Estimates, from a fitted model

compound | ML-estimated longitudinal velocity [km/s]
Mg0.04Cd0.96Te is 3.23
Sm2Er7Se2 is 3.34
ZnTiNi2As2 is 5.2
EuFe2As0.93P1.07 is 4.34
CoGeTe3 is 2.96
Ho5(Pd2P)2 is 4.15
Mg2.96Y0.04Sb2 is 3.89
ZnInSeO (P4/nmm) is 4.05